This document contains no calculations or measurements, only machine-learned estimates of what each named method would give. Some random noise has been added.

With surrogate HSE06, the defect binding energy (pair and separate parts all uncharged, positive means bound) for the 1NN complex of a single H interstitial with one Al atom in place of a host Ge atom in SiGe, ordered as zinc blende (the real alloy is random) is 1.7 eV.
Modelling Si (Fd-3m) containing Zn at an interstitial site attached to the vacancy-dopant cluster Se2V with surrogate HSE06, one finds that the capture energy (drop in energy on adding one neutral interstitial to the neutral cluster) is 3.50 eV.
Surrogate HSE06 predicts the binding energy (drop in energy from two distant neutral defects to one neutral pair) for the O_i defect directly beside Re at a site normally held by Ge in germanium to be 0.9 eV.
This section concerns Ge (Fd-3m) with the B interstitial sitting right next to the Au_Ge substitutional defect, whose pair stabilization energy (energy saved by combining two neutral defects into a neutral complex) in surrogate HSE06 is 1.80 eV.
Note that the surrogate HSE06 pair binding energy (neutral charge states, negative if unbound) for one Be atom in place of a host Mo atom in the first coordination shell of one Na atom adsorbed on the sheet in monolayer MoS2 is 2.08 eV.
Note on substitutional B on the Zn site with Ge occupying one Zn site as its nearest neighbour in wurtzite ZnO: binding energy (energy released when two neutral defects form a neutral pair) with surrogate HSE06 is 0.43 eV.
Density functional theory with surrogate HSE06 puts the defect-defect binding energy for an adsorbed Ta atom with O on the S sublattice as its nearest neighbour in monolayer WS2 (remark: all defects neutral) at 1.1 eV.
Next is the Se_Si substitutional defect placed at the ErSi (CrB type)-on-Si(110) interface (remark: an idealized interface), where surrogate r2SCAN puts the segregation energy (minimum dopant energy over interface sites minus its energy within the semiconductor) at -2.33 eV.
Within surrogate HSE06, the pair binding energy (energy of the isolated neutral defects minus that of the neutral pair) for substitutional Bi on the Ge site next to the Sc interstitial in SiGe comes to 0.52 eV.
The pair binding energy (energy of the isolated neutral defects minus that of the neutral pair) obtained with surrogate HSE06 for Co on the Ge sublattice adjacent to substitutional Ca on the Ge site in germanium is 1.7 eV.
Our surrogate r2SCAN+rVV10 estimate of the work of separation for Si-ended 312 MAX-type Ti3SiC2(0001) covered first with 7.4 atoms/nm² of Cl and then with W(110) (remark: this method has passed no lab check, and failed one on pairs that react) is 0.5 J/m2.
